# Learned estimates of DFT results for known or invented materials

ML-r2SCAN+rVV10 shifted to the HSE06 gap predicts that C6H6Br3N (P21/m) has a birefringence at 589 nm of 0.32.
ML-r2SCAN+rVV10 shifted to the HSE06 gap gives Ca8O7(O2) (Immm) a birefringence at 589 nm of 0.0080.
ML-r2SCAN+U shifted to the HSE06 gap gives BaV2Si4O12 (C2/m) a birefringence at 589 nm of 0.062.
ML-r2SCAN+rVV10 shifted to the HSE06 gap gives Cs3Cd(NO3)I4 (Pnma) a birefringence at 589 nm of 0.068.
ML-r2SCAN+U shifted to the HSE06 gap gives NaLa2FeO6 (C2/m) a birefringence at 589 nm of 0.099.
ML-r2SCAN+rVV10 shifted to the HSE06 gap gives CdCN3H6Cl3 (C2/c) a birefringence at 589 nm of 0.103.
ML-r2SCAN shifted to the HSE06 gap gives AcZr3N5 (P-1) a birefringence at 589 nm of 0.228.
ML-r2SCAN+rVV10 shifted to the HSE06 gap predicts that Rb3Ce2CdSbS12 (I4/mmm) has a birefringence at 589 nm of 0.32.
ML-r2SCAN shifted to the HSE06 gap predicts that YZnTiSe4 (Imma) has a birefringence at 589 nm of 0.30.
ML-r2SCAN+rVV10 shifted to the HSE06 gap gives C6H4Zn2CuN2S (P21/m) a birefringence at 589 nm of 0.47.
ML-r2SCAN shifted to the HSE06 gap+SOC predicts that RbLiLuPb2Cl9 (R3) has a birefringence at 589 nm of 0.027.
ML-r2SCAN+rVV10 shifted to the HSE06 gap gives Cs2CuH3 (P6_3/mmc) a birefringence at 589 nm of 0.077.
ML-r2SCAN+U shifted to the HSE06 gap predicts that Ba2Sr2Cr2BiOsO12 (P-1) has a birefringence at 589 nm of 0.35.
ML-r2SCAN+U shifted to the HSE06 gap gives Ca2CrO4 (I4/mmm) a birefringence at 589 nm of 0.29.
ML-r2SCAN+rVV10 shifted to the HSE06 gap predicts that Cs3Cd2PaS6 (C2/m) has a birefringence at 589 nm of 0.124.
ML-r2SCAN shifted to the HSE06 gap gives FrRb2CuF5 (P4/mbm) a birefringence at 589 nm of 0.0122.